crystalline HfTaC2 gate on a-HfSiO4, with 2 interfacial O atoms per nm² | ML-DFT (r2SCAN) (remark: a learned potential made the glass) | unrelaxed interfacial separation energy per unit area: 2.62 J m-2